Q: What does ML-r2SCAN+U give for mullite-type NdMn2O5 (temperature: 300 K)?
A: The median lifetime of heat-carrying phonons is 25.1 ps.

Task: estimate the ML-DFT-r2SCAN result for Ir4B3 [C2/c].
Answer: θD 341 K

Task: estimate the ML-r2SCAN+U shifted to the HSE06 gap result for CoGeIrS6 [P-1].
Answer: static refractive index n(0) 3.43

Task: estimate the ML-DFT-r2SCAN result for Lu4Hf3O12 [P-1].
Answer: optical anisotropy Δn 0.041

Q: What does ML-DFT-r2SCAN give for SrPd6Sb4 [P-6m2]?
A: The imaginary part of the interband dielectric function at 0.5 eV is 88.

Task: estimate the ML-DFT-r2SCAN result for Ti2Ta4VCr11 [P3m1].
Answer: N(EF) 0.66 per eV per atom

Q: What does ML-DFT-HSE06 give for LiCd2InO4 [I-42m]?
A: The electronic contribution to the polarizability is 13.7 Å³ per formula unit.

Task: estimate the ML-DFT-r2SCAN result for BaAu2Ga2 [I4/mmm].
Answer: color coordinate L* 84.9

Task: estimate the ML-DFT-r2SCAN result for ScTiAgZn [F-43m].
Answer: θD 313 K

Task: estimate the ML-DFT-r2SCAN result for ScZrOs2 [Fm-3m].
Answer: density 12.6 g/cm³

Task: estimate the ML-DFT-r2SCAN result for Mg2AuGa [P21/m].
Answer: Fermi-level DOS including spin-orbit effects 0.307 per eV per atom

Q: What does ML-DFT-r2SCAN give for Au2GeHg [R-3m]?
A: The imaginary part of the interband dielectric function at 1.25 eV is 36.1.